Machine-learning estimates, not calculations

{"compound": "2H-MoS2", "space_group": "P63/mmc", "system": "Li on Mo's site next to interstitial H", "method": "ML-predicted hybrid DFT (HSE06)", "binding energy (positive if they attract) (Li_Mo(-3) + H_i(+1) → Li_Mo–H_i(-2)) [eV]": 2.07}
{"compound": "wurtzite aluminum nitride", "system": "chromium interstitial complexed with a titanium atom occupying an aluminum lattice site (Cr_i–Ti_Al)", "method": "ML-estimated hybrid DFT (HSE06)", "remark": "shallow levels aren't counted", "transition level below conduction band (+4/+3) [eV]": 5.57}
{"compound": "ferroelectric orthorhombic hafnium oxide", "system": "tantalum atom occupying a hafnium lattice site complexed with a manganese atom occupying a hafnium lattice site (Ta_Hf–Mn_Hf)", "method": "ML-estimated hybrid DFT (HSE06)", "remark": "shallow levels aren't counted", "transition level above valence band (+1/0) [eV]": 1.95}
{"compound": "α-quartz germanium dioxide", "system": "interstitial carbon (C_i) diffusion, +2 charge state", "method": "ML-hybrid DFT (HSE06)", "migration barrier [eV]": 1.32}
{"compound": "monoclinic gallium oxide", "system": "zirconium atom occupying a gallium lattice site complexed with an arsenic atom occupying a gallium lattice site (Zr_Ga–As_Ga)", "method": "ML-hybrid DFT (HSE06)", "binding energy (positive if they attract) (Fermi level at the host's own trapped hole's level) [eV]": -0.6}
{"compound": "3C-silicon carbide", "system": "germanium atom occupying a silicon lattice site complexed with a beryllium atom occupying a silicon lattice site (Ge_Si–Be_Si)", "method": "ML-estimated hybrid DFT (HSE06)", "binding energy (positive if they attract) (Fermi level at the conduction band's bottom) [eV]": -0.1}
{"compound": "theta-alumina", "system": "vanadium interstitial complexed with a vacant aluminum site", "method": "estimated hybrid DFT (HSE06)", "binding energy (positive if they attract) (v_Al(-1) + vanadium_i(+2) → v_Al–vanadium_i(+1)) [eV]": 3.42}
{"compound": "β-silicon nitride", "system": "interstitial tellurium (Te_i) diffusion, +2 charge state", "method": "ML-estimated DFT (r2SCAN)", "migration barrier [eV]": 0.21}
{"compound": "sinoite (disilicon dinitride oxide)", "system": "antimony atom occupying a silicon lattice site complexed with an aluminum atom occupying a silicon lattice site (Sb_Si–Al_Si)", "method": "estimated hybrid DFT (HSE06)", "remark": "shallow levels aren't counted", "transition level above valence band (0/-2) [eV]": 4.61}
{"compound": "romarchite (tin monoxide)", "system": "copper interstitial complexed with the carbon interstitial (Cu_i–C_i)", "method": "surrogate hybrid DFT (HSE06)", "remark": "shallow levels aren't counted", "transition level above valence band (+3/+1) [eV]": 0.14}
{"compound": "cubic gallium arsenide", "system": "molybdenum atom occupying a gallium lattice site complexed with a gallium-on-arsenic antisite (Mo_Ga–Ga_As)", "method": "ML-estimated hybrid DFT (HSE06)", "remark": "shallow levels aren't counted", "transition level above valence band (0/-1) [eV]": 0.81}
{"compound": "baddeleyite (zirconia)", "system": "chlorine interstitial complexed with a nitrogen atom occupying an oxygen lattice site (Cl_i–N_O)", "method": "ML-predicted hybrid DFT (HSE06)", "remark": "shallow levels aren't counted", "transition level above valence band (+5/+4) [eV]": 0.99}
{"compound": "wurtzite gallium nitride", "system": "calcium atom occupying a gallium lattice site complexed with a carbon atom occupying a nitrogen lattice site (Ca_Ga–C_N)", "method": "estimated hybrid DFT (HSE06)", "binding energy (positive if they attract) (between neutral defects) [eV]": 0.76}
{"compound": "hexagonal lanthanum oxide", "system": "vacancy-mediated selenium diffusion on the oxygen sublattice, +2 charge state", "method": "ML-predicted hybrid DFT (HSE06)", "migration barrier [eV]": 1.75}
{"compound": "diamond cubic Si", "space_group": "Fd-3m", "system": "Ag on Si's site next to interstitial Ni", "method": "ML-hybrid DFT (HSE06)", "remark": "shallow levels aren't counted", "transition level above valence band (+1/0) [eV]": 0.2}
{"compound": "orthorhombic yttrium fluoride", "system": "interstitial tin (Sn_i) diffusion, +4 charge state", "method": "ML-predicted DFT (r2SCAN)", "migration barrier [eV]": 2.07}
{"compound": "2H-tungsten diselenide", "system": "hydrogen interstitial complexed with the cobalt interstitial (H_i–Co_i)", "method": "ML-hybrid DFT (HSE06)", "binding energy (positive if they attract) (Co_i(+1) + H_i(0) → Co_i–H_i(+1)) [eV]": 0.1}
{"compound": "zinc-blende gallium phosphide", "system": "molybdenum atom occupying a gallium lattice site complexed with a barium atom occupying a gallium lattice site (Mo_Ga–Ba_Ga)", "method": "ML-hybrid DFT (HSE06)", "remark": "shallow levels aren't counted", "transition level above valence band (0/-1) [eV]": 1.52}
{"compound": "HfZrO4", "space_group": "Pc", "system": "Si on Zr's site next to Sr on Hf's site, an ordered alloy", "method": "ML-estimated hybrid DFT (HSE06)", "binding energy (positive if they attract) (Si_Zr(0) + Sr_Hf(0) → Si_Zr–Sr_Hf(0)) [eV]": 1.54}
{"compound": "zinc-blende indium phosphide", "space_group": "F-43m", "system": "vacant phosphorus site complexed with a fluorine atom occupying a phosphorus lattice site (Va_P–F_P)", "method": "ML-estimated hybrid DFT (HSE06)", "binding energy (positive if they attract) (F_P(0) + v_P(+1) → F_P–v_P(+1)) [eV]": 0.94}
{"compound": "hafnon (hafnium silicate)", "system": "vacant oxygen site complexed with a tantalum atom occupying a silicon lattice site (Va_O–Ta_Si)", "method": "estimated hybrid DFT (HSE06)", "remark": "shallow levels aren't counted", "transition level below conduction band (-1/-2) [eV]": 1.22}
{"compound": "h-boron nitride", "system": "scandium atom occupying a boron lattice site complexed with a fluorine atom occupying a nitrogen lattice site (Sc_B–F_N)", "method": "ML-estimated hybrid DFT (HSE06)", "binding energy (positive if they attract) (Fermi level at mid-gap) [eV]": 2.56}
{"compound": "SiO2", "space_group": "P3221", "system": "Fe migration by the interstitial mechanism, α-quartz, charge 0", "method": "ML-estimated hybrid DFT (HSE06)", "migration barrier [eV]": 0.28}
{"compound": "garnet YAG", "system": "interstitial iron (Fe_i) diffusion, +2 charge state", "method": "estimated hybrid DFT (HSE06)", "migration barrier [eV]": 0.81}